Formula, Space group, Method, Result
RbTm(SeO4)2, R-3, ML-r2SCAN meta-GGA, in-plane (ab) electron effective mass 0.57 m_0
CrPd3S6, P21/m, ML-r2SCAN meta-GGA, log-log slope of magnetic moment versus volume 0.52
Zr2Cr2O7, Fd-3m, ML-r2SCAN+U, predicted ∂Eg/∂(ln V) -0.80 eV
C15H11BrAs2O3, P-1, ML-r2SCAN+rVV10 shifted to the HSE06 gap, optical absorption coefficient for vertical transitions at a wavelength of 589 nm 0.0 per μm